Neural-network predictions (not calculations):

We ran ML-r2SCAN on L21 Rh2MnAl and found that its S-wave velocity V_S is 3.28 km/s.
We ran ML-r2SCAN on Ce3Y2TaN6 (#12) and found that its S-wave velocity V_S is 3.68 km/s.